ML-HSE predicts that AmO6PdSb (space group P312) has an electronic permittivity of 5.2.
ML-HSE gives CuIn5Lu6O18 (space group R-3m) an electronic permittivity of 4.5.
ML-r2SCANh gives Al2Ca9Ga5La2N15 (space group P1) an electronic permittivity of 5.4.
ML-r²SCAN gives NiO12V2W2 (space group I4mm) an electronic permittivity by r2SCAN of 5.9.
ML-r2SCAN+U and HSE06 gives NiO32Zn31 (space group Pm-3m) an electronic permittivity of 4.4.
ML-r²SCAN predicts that F4SrZn (space group Cmc21) has an electronic permittivity by r2SCAN of 2.3.
ML-r²SCAN predicts that CsFeTe2 (space group I-4m2) has an electronic permittivity by r2SCAN of 8.
ML-r²SCAN gives Ge8N32Si7SnZn16 (space group P1) an electronic permittivity by r2SCAN of 5.2.
ML-HSE predicts that CaF3K2O3Ta (space group P1) has an electronic permittivity of 2.6.
ML-HSE predicts that BrCuHgSe (space group Pmma) has an electronic permittivity of 5.8.
ML-r²SCAN gives Mg3Mo4O37Sr13W3 (space group P21/m) an electronic permittivity of 4.4.
ML-r²SCAN predicts that Al2CoBO6 (space group P6322) has an electronic permittivity by r2SCAN of 4.6.
ML-r2SCAN and r2SCAN+rVV10 gives AgMgCl3 (space group P63/mmc) an electronic permittivity of 3.1.
ML-HSE predicts that BaSiOF4 (space group P312) has an electronic permittivity of 2.3.
ML-HSE gives LaSmSiO5 (space group P-1) an electronic permittivity of 3.5.
ML-r²SCAN gives CsLaS3 (space group P21/c) an electronic permittivity by r2SCAN of 4.5.